Q: What does ML-r2SCAN with HSE06 band edges give for a lanthanum dopant on a calcium site (LaCa) in scheelite calcium tungstate (remark: further charges may be stable)?
A: The (+1/0) level relative to the valence band maximum is 4.62 eV.

Task: estimate the ML-r2SCAN with HSE06 band edges result for a magnesium dopant on a zinc site (MgZn) in Zn$_5$SeS$_4$ (space group I-4m2, No. 119) (remark: further charges may be stable).
Answer: (+1/0) level relative to the valence band maximum 0.01 eV

Task: estimate the ML-r2SCAN with HSE06 band edges result for a chromium dopant on a zinc site (CrZn) in ZnBeSi$_2$N$_4$ (space group I-4, No. 82) (remark: further charges may be stable).
Answer: (+1/0) level relative to the valence band maximum 2.78 eV

Q: What does ML-HSE06 hybrid DFT give for a gallium dopant on a zinc site (GaZn) in CaZnSi$_2$O$_6$ (space group C2/c, No. 15) (remark: further charges may be stable)?
A: The (+1/0) level relative to the valence band maximum is 5.44 eV.

Task: estimate the ML-r2SCAN+rVV10 with HSE06 band edges result for an Au dopant on a S site (AuS) in Cr2GeS6Zr (space group Fdd2, No. 43) (remark: further charges may be stable).
Answer: (+1/0) level relative to the valence band maximum 0.78 eV

Task: estimate the ML-HSE06 hybrid DFT result for an oxygen vacancy defect (VO) in La$_3$B$_2$BrO$_7$ (space group P-1, No. 2) (remark: further charges may be stable).
Answer: (+1/0) level relative to the valence band maximum 3.76 eV

Task: estimate the ML-r2SCAN with HSE06 band edges result for Ni on Cu's site in Cu3In2GaSe6 (space group C2) (remark: further charges may be stable).
Answer: (+1/0) level relative to the valence band maximum 0.57 eV

Q: What does ML-HSE06 hybrid DFT give for a silicon-on-selenium antisite (SiSe) in Sr$_2$SiSe$_4$ (space group P2$_1$/m, No. 11) (remark: further charges may be stable)?
A: The (+1/0) level relative to the valence band maximum is 1.30 eV.

Task: estimate the ML-r2SCAN+rVV10 with HSE06 band edges result for interstitial cadmium (Cd$_\text{i}$) in ZnCdS$_2$ (zinc cadmium sulfide) (space group R3m, No. 160) (remark: further charges may be stable).
Answer: (+1/0) level relative to the valence band maximum 2.18 eV

Task: estimate the ML-HSE06 hybrid DFT result for Pt on Ca's site in Ca2PtSiO6 (space group P21/c) (remark: further charges may be stable).
Answer: (+1/0) level relative to the valence band maximum 1.20 eV

Task: estimate the ML-HSE06 hybrid DFT result for interstitial magnesium (Mg$_\text{i}$) in Li$_2$MgSi (lithium magnesium silicide) (space group P-43m, No. 215) (remark: further charges may be stable).
Answer: (+1/0) level relative to the valence band maximum 0.46 eV

Task: estimate the ML-HSE06 hybrid DFT result for interstitial oxygen (O$_\text{i}$) in AgBiO$_2$ (silver bismuth oxide) (space group Cmmm, No. 65) (remark: further charges may be stable).
Answer: (+1/0) level relative to the valence band maximum 0.29 eV

Q: What does ML-HSE06 hybrid DFT give for N on Sn's site in SnSe2 (space group P42/nmc) (remark: further charges may be stable)?
A: The (+1/0) level relative to the valence band maximum is 0.54 eV.

Task: estimate the ML-r2SCAN with HSE06 band edges result for a niobium dopant on a titanium site (NbTi) in ZnTiO$_3$ (zinc metatitanate) (space group R-3, No. 148) (remark: further charges may be stable).
Answer: (+1/0) level relative to the valence band maximum 4.03 eV

Q: What does ML-HSE06 hybrid DFT give for a nitrogen dopant on a sulfur site (NS) in BS$_2$ (boron disulfide) (space group P2$_1$/c, No. 14) (remark: further charges may be stable)?
A: The (+1/0) level relative to the valence band maximum is 0.34 eV.

Task: estimate the ML-r2SCAN with HSE06 band edges result for Zn on Se's site in HgZnSe2 (space group I-42d) (remark: further charges may be stable).
Answer: (+1/0) level relative to the valence band maximum 0.93 eV

Task: estimate the ML-HSE06 hybrid DFT result for interstitial sulfur (S$_\text{i}$) in HgBe$_3$S$_4$ (mercury beryllium sulfide) (space group P-43m, No. 215) (remark: further charges may be stable).
Answer: (+1/0) level relative to the valence band maximum 0.75 eV

Task: estimate the ML-HSE06 hybrid DFT result for V on Mg's site in Mg2SbN3 (space group Cmc21) (remark: further charges may be stable).
Answer: (+1/0) level relative to the valence band maximum 2.59 eV

Task: estimate the ML-r2SCAN with HSE06 band edges result for an oxygen dopant on a phosphorus site (OP) in CdZnGe$_2$P$_4$ (space group I-4, No. 82) (remark: further charges may be stable).
Answer: (+1/0) level relative to the valence band maximum 0.74 eV

Q: What does ML-DD-RSH-CAM give for a bromine dopant on an oxygen site (BrO) in CaAl$_2$ThO$_6$ (calcium aluminum thorium oxide) (space group P2$_1$/m, No. 11) (remark: further charges may be stable)?
A: The (+1/0) level relative to the valence band maximum is 6.79 eV.

Task: estimate the ML-r2SCAN with HSE06 band edges result for a terbium dopant on a strontium site (TbSr) in Ra$_3$Sr$_4$O$_7$ (radium strontium oxide) (space group Immm, No. 71) (remark: further charges may be stable; 4f levels left out).
Answer: (+1/0) level relative to the valence band maximum 3.69 eV

Task: estimate the ML-HSE06 hybrid DFT result for a bromine dopant on a selenium site (BrSe) in MgHg$_3$Se$_4$ (magnesium mercury selenide) (space group P-43m, No. 215) (remark: further charges may be stable).
Answer: (+1/0) level relative to the valence band maximum 0.75 eV

Q: What does ML-r2SCAN with HSE06 band edges give for hydrogen in an interstitial position (H$_\text{i}$) in Sb$_2$(SO$_4$)$_3$ (antimony sulfate) (space group P2$_1$/c, No. 14) (remark: further charges may be stable)?
A: The (+1/0) level relative to the valence band maximum is 3.41 eV.

Task: estimate the ML-r2SCAN with HSE06 band edges result for F on Rb's site in Rb8Na7LiIn8F40 (space group P4/nmm) (remark: further charges may be stable).
Answer: (+1/0) level relative to the valence band maximum 1.41 eV